Values estimated by a neural network for materials that may not exist

formula  method  remark  Schottky barrier to the conduction band [eV]
film of WN (10-12) [P-6m2] on ZnSe (100) [F-43m]  ML-r2SCAN+rVV10 with HSE06 band edges  this method failed a lab check  1.20
film of WSi2 (110) [I4/mmm] on SnO2 (100) [P42/mnm], lattice match 2  ML-r2SCAN+rVV10 with HSE06 band edges  this method failed a lab check  -0.29
film of TiW (100) [Fd-3m] [bcc (100)] on SnSe (010) [Cmcm]  ML-r2SCAN+rVV10 with HSE06 band edges  this method failed a lab check  -0.02
P63/mmc Pt2B(0001) on F-43m TaRuSb(110)  ML-r2SCAN+rVV10 with HSE06 band edges  this method failed a lab check  0.63
film of InTe (111) [Fm-3m] on Nb2O5 (001) [C2/c]  ML-r2SCAN+rVV10 with HSE06 band edges  this method failed a lab check  0.21
Fm-3m NbC(100) on Fd-3m MgAl2O4(110)  ML-r2SCAN+rVV10 with HSE06 band edges  this method failed a lab check  3.15
film of MnAs (10-10) [P63/mmc] on KBiS2 (10-14) [R-3m]  ML-r2SCAN+rVV10 with HSE06 band edges  this method failed a lab check  0.18
P3121 IrGe4(0001) on P3221 SiO2(10-10)  ML-r2SCAN+rVV10 with HSE06 band edges  this method failed a lab check  3.90